Surrogate-model predictions for real and hypothetical materials:

ML-r2SCAN+rVV10 with HSE06 band edges gives Pb (001) bonded to zinc blende-structured BP (110) an electron barrier of 1.28 eV.
ML-DFT (r2SCAN) gives RuNbGe₂ (space group P4/nmm, tetragonal) a plasma frequency of 3.68 eV.
ML-DFT (r2SCAN) gives TiNiGa on AlGaAs2(110) an interface energy of 0.92 J/m².
ML-r2SCAN+rVV10 gives Al and In on each other's sites in In2AlP3 (space group I-4m2) (charge: 0) an energy to exchange two nearby atoms of -0.10 eV.
ML-DFT (r2SCAN) predicts that Re₁₃Zn₁₄S₉Br₆ (space group C2/m, monoclinic) has a predicted band gap of 0.09 eV.
ML-r2SCAN, quasi-harmonic to first order predicts that Na3Tl(PO4)2 (space group P21) has a mean linear thermal expansion at 300 K by r2SCAN of 18.2 10⁻⁶/K.
ML-r2SCAN+U gives CoK₄TeO₆ (space group C2, monoclinic) a mean electron effective mass of 0.50 m_e.
ML-DFT (r2SCAN) predicts that Pt₄Pd₃₆Zn₄Al₃La₃ (space group P4/mmm, tetragonal) has a plasma frequency of 3.00 eV.